Estimated by a model fitted to DFT

* HfO2 (Pca21), Lu on Hf's site next to Sc on Hf's site: ML-estimated HSE06 hybrid DFT pairing energy for (Lu$_\text{Hf}$-Sc$_\text{Hf}$)$^{0}$ formed from Lu$_\text{Hf}^{0}$ + Sc$_\text{Hf}^{0}$ (positive if bound) 0.83 eV